Please note that all values here are machine-learned estimates of the indicated method's results, not actual calculations or measurements. Some random noise has been added.

Within the estimated HSE06 approximation, the interstitial-to-cluster binding energy for the defect in diamond cubic Si (Fd-3m, no. 227) made by adding interstitial fluorine to a monovacancy with four Te substituted in its first shell (remark: all defects neutral) takes the value about 1.3 eV.
For Rh(111) deposited over carbon at 11.7 atoms per nm² on rock salt-type KBr(001) (remark: this method failed a lab check: a work of adhesion's change between two substrates), estimated r2SCAN+rVV10 gives the relaxed film-substrate work of separation as about 0.4 J/m2.
Note on Hf on Zn's site next to Sb on O's site in wurtzite ZnO (P63mc): E_bind (neutral pair from neutral constituents, positive if bound) with estimated HSE06 is 0.8 eV.
In the case of the complex formed by a scandium substitutional on hafnium and a bismuth substitutional on oxygen in monoclinic hafnium(IV) oxide, the binding energy E_b (> 0 is attractive) for neutral defects from estimated HSE06 is about 2.1 eV.
For the pair binding energy (energy cost of separating the pair) for neutral defects of the W–Co complex (W<sub>Ge</sub>–Co<sub>i</sub>) in diamond-cubic Ge (Fd-3m), estimated HSE06 yields 1.84 eV.
The entry for the Au(111)/rock salt-type BaO(001) interface after the addition of carbon at an areal density of 4.7 nm^-2 (remark: this method failed a lab check: a work of adhesion's change between two substrates) records the estimated r2SCAN+rVV10 work of separation after relaxation as about 0.80 J/m2.
In the case of the complex formed by a substitutional Na impurity at the Si site and an Al interstitial in O4SiZr (I4_1/amd), the binding energy (positive if they attract) (between neutral defects) from estimated HSE06 is about 9.4 eV.
Density functional theory with estimated r2SCAN+rVV10 puts the relaxed work of separation for the TiN(001)/Si-terminated A15-type V3Si(111) stack with oxygen at a coverage of 0.08 ML between the layers (remark: this method has passed no lab check, and failed one on pairs that react) at 1.8 J/m2.
With the estimated HSE06 functional, the binding energy (positive if they attract) (between neutral defects) for the F-Fe pair (F_O–Fe_i) in cuprite red copper oxide works out to 1.7 eV.
Based on estimated r2SCAN, the interface segregation energy for the Fe_i defect sitting between the TiAl2 film and the Si(001) surface (remark: an idealized interface) is estimated at about -2.44 eV.
Applied to interstitial silver in the interfacial region of ScRh3/SiGe(001) (remark: an idealized interface), estimated r2SCAN gives the best-site segregation energy (interface minus semiconductor interior) as -2.2 eV.
Applied to the first-neighbour pair formed by a single sodium atom replacing W and fluorine substituting for S in 1L-WS2, estimated HSE06 gives the binding energy (energy released when two neutral defects form a neutral pair) as about 2.7 eV.
Estimated r2SCAN+rVV10 predicts the relaxed interfacial work of separation for a film of Mo(110) on Hf-terminated orthorhombic perovskite-type SrHfO3(101) with a sheet density of 1.2e15 carbon atoms per cm² at the interface (remark: this method failed a lab check: a work of adhesion's change between two substrates) to be 0.8 J/m2.
For a system consisting of the S-Cr pair (S_O–Cr_i) in α-quartz GeO2, the estimated HSE06 complex binding energy for neutral defects (energy released on pairing) is -0.1 eV.
For the relaxed adhesion energy (work per area to split the interface, minimized over which surface keeps the impurity) for rock salt-type TiC(110) covered first with aluminum at 11.4 atoms per nm² and then with NiAl(110) (remark: not checked against measurements), the estimated r2SCAN value is 2.27 J/m2.
This section concerns the Zn–Zn complex (Zn_Ge–Zn_Ge) in zincblende SiGe (F-43m, No. 216, modeled as an ordered alloy), whose binding energy E_b (neutral pair from neutral constituents, positive means attraction) in estimated HSE06 is about 0.66 eV.
Entry for rhombohedral MoB2-type MoB2(01-12) covered first with fluorine at a dose of 9.3e14 cm^-2 and then with CuZn(110) (remark: not checked against measurements): estimated r2SCAN work of adhesion (energy per area to part the interface into relaxed surfaces, leaving the impurity where the energy is lower) = 0.2 J/m2.
